Estimates for ideal, clean interfaces

compound	functional	work per unit area to separate the interface into two free surfaces [J/m2]
P42/nmc ZrO2(001) on R-3m CuAlO2(01-12)	surrogate r²SCAN+rVV10	1.49